# ML estimates

When C₁₈H₁₂I₂N₂O (space group P1) is calculated with ML-r²SCAN+rVV10 shifted to the HSE06 gap, the direct-transition absorption coefficient α(589 nm) is 0.0 per μm.